Rough figures, taken from calculations and perturbed at random

crystal & case & functional & remark & binding energy associated with v_Hf(-1) + v_O(+2) → v_Hf–v_O(+1) [eV] \\
\hline
baddeleyite-type HfO2 & nearest-neighbor pair of a vacant oxygen site and a missing hafnium atom & approximate HSE06 & the host may rearrange around v_Hf–v_O(+1); the host may rearrange around v_Hf(-1) & 2.46 \\